CaAlSiN3 (Cc, no. 9), (201)-oriented surface, from the bulk band edges; ML-r2SCAN meta-GGA; ionization potential (IP) 4.9 eV